Machine-learning estimates, not calculations

{"formula": "monoclinic HfO2", "sg": "P21/c, no. 14", "case": "complex formed by a calcium substitutional on hafnium and a nitrogen interstitial defect", "xc": "ML-HSE06", "binding energy (positive if they attract) (Ca_Hf(0) + N_i(+3) → Ca_Hf–N_i(+3)) [eV]": 1.04}
{"formula": "4H-SiC", "sg": "P63mc, no. 186", "case": "complex formed by a magnesium substitutional on silicon and a manganese interstitial defect", "xc": "surrogate HSE06", "remark": "shallow levels aren't counted", "transition level above valence band (+1/0) [eV]": 1.27}